* orthorhombic WMo5Rh6 in Cmmm, neutral missing tungsten atom, W-rich: ML-r2SCAN formation energy 2.7 eV
* Si2(ThN2)N2 in Aea2, interstitial H, in the growth that favours it most: ML-r2SCAN with HSE06 band edges (remark: further charges may be stable) formation energy with Fermi level in mid gap 1.2 eV
* hexagonal YLiSe2 in P63/mmc, (10-10)-oriented surface: ML-r2SCAN ionization energy 5.5 eV
* monoclinic Ti23Fe6Ni3S15 in C2: ML-r2SCAN plasma frequency 1.2 eV